a-W50Te36Ge14 | ML-r²SCAN+rVV10 (remark: a learned potential made the glass) | tensile modulus: 62 GPa
Zr68B32 metallic glass (mass density 2.551 g cm⁻³) | ML-r²SCAN+rVV10 (remark: a learned potential made the glass) | tensile modulus: 130 GPa
amorphous In23Ge21Te56 | ML-r²SCAN+rVV10 (remark: a learned potential made the glass) | tensile modulus: 27.2 GPa
amorphous Ni66Si18Y11W5 oxide | ML-r²SCAN+rVV10 (remark: a learned potential made the glass) | tensile modulus: 94 GPa
amorphous Zn95Zr5 oxide | ML-r²SCAN+rVV10 (remark: a learned potential made the glass) | tensile modulus: 90 GPa
amorphous Ti67Y17Zn16 | ML-DFT-r2SCAN (remark: a learned potential made the glass; the modulus is about 15% above a fully relaxed glass's) | tensile modulus: 71 GPa
amorphous Si56B28Ge8Mg8 oxide | ML-r²SCAN+rVV10 (remark: a learned potential made the glass) | tensile modulus: 51.8 GPa
a-Si71Te21Ge8 | ML-r²SCAN+rVV10 (remark: a learned potential made the glass) | tensile modulus: 64 GPa